compound  symmetry  system  functional  remark  result
melt-quenched amorphous Co₆₇P₂₃Ni₁₀  -  -  ML-r2SCAN  a learned potential made the glass  ΔEf -0.1 eV per atom
Mg₃Se₂S  #9  fluorine atom occupying a sulfur lattice site (FS)  ML-r²SCAN+rVV10 with HSE06 band edges  further charges may be stable  acceptor ionization energy (1-/0) 3.4 eV